Estimated by a model fitted to DFT

[ML-estimated HSE06] 4H-SiC in P63mc, S in place of one C atom beside Pd substituting for C: binding energy (positive if they attract) (Pd_C(-1) + S_C(+1) → Pd_C–S_C(0)) = 1.62 eV
[ML-estimated HSE06] anatase (TiO2), C substituting for Ti paired with a vacant Ti site: complex binding energy, C_Ti(0) + v_Ti(-4) → C_Ti–v_Ti(-4) = 0.87 eV
[estimated HSE06] baddeleyite (ZrO2), Nb on Zr's site next to Ti on Zr's site: defect-pair binding energy for Nb_Zr(+1) + Ti_Zr(-1) → Nb_Zr–Ti_Zr(0) = 0.28 eV
[estimated HSE06] monoclinic HfO2, Cu_i defect and an interstitial H atom side by side (remark: shallow levels aren't counted): transition level above valence band (+3/+2) = 2.06 eV